{"compound": "PbCd2S3", "space_group": "P-3m1", "system": "(0001) surface, from the bulk band edges", "method": "ML-hybrid DFT (HSE06)", "IP [eV]": 4.7}